ML estimates for real and hypothetical materials (not simulated directly):

At the ML-r2SCAN level, intermetallic Sc4Hf3Ag in R-3m shows a visible light transmittance of a 10 nm film of 28.9 %.
At the ML-r2SCAN+rVV10 shifted to the HSE06 gap level, BaLi2(CO3)2 in P-3 shows a photon energy at which the direct absorption coefficient reaches 1 μm⁻¹ of 7.24 eV.
At the ML-r2SCAN+rVV10 level, Cs3SiTe2Xe3 in I-42m shows a max. phonon frequency of 365 cm⁻¹.
At the ML-r2SCAN+rVV10 level, Sb2SiO7 in P-1 shows a predicted lowest direct bandgap of 2.52 eV.
According to ML-r2SCAN+U+rVV10 shifted to the HSE06 gap, P2PdO6 in C2/m has a birefringence in the long-wavelength limit of 0.157.
According to ML-r2SCAN, Mg3ZnN3 (magnesium zinc nitride) in P4/mmm has a S-wave velocity VS of 4.37 km/s.
At the ML-r2SCAN level, MnTi3O8 (manganese titanium oxide) in Cmmm shows a ferromagnetic stabilization energy relative to the lowest competing magnetic order of -5 meV per magnetic atom.
According to ML-r2SCAN+rVV10, Y4Fe3Te2CS2 in P3m1 has a maximum plasma frequency of 1.48 eV.